ML estimates (not calculations)

Formula & Functional & Remark & Ideal work of separation (W$_{sep}$) [J m-2] \\
\hline
Ag$_{2}$BaS$_{2}$(0001) with a magnesium tungstate (010) overlayer & ML-r2SCAN+rVV10 & this method failed a lab check & 0.6 \\
indium nitride (0001)A with a barium fluoride (111) overlayer & ML-r2SCAN+rVV10 & this method failed a lab check & 0.9 \\
magnesium sulfide (100) with a barium telluride (100) overlayer & ML-r2SCAN+rVV10 & this method failed a lab check & 0.4 \\
cubic cadmium sulfide (110) with a BaAu$_{2}$P$_{4}$(001) overlayer & ML-r2SCAN+rVV10 & this method failed a lab check & 0.7 \\